* ScPt(111) [Pm-3m]/Gd3NbO7(010) [Cmcm] Schottky contact: ML-r²SCAN+rVV10 with HSE06 band edges (remark: this method failed a lab check; 4f levels left out) n-type Schottky barrier height 0.85 eV
* Ti-Cr-Ag compound TiCr2Ag9 [R3m], (0001) surface plane: ML-r2SCAN E_ads(F) from r2SCAN -0.86 eV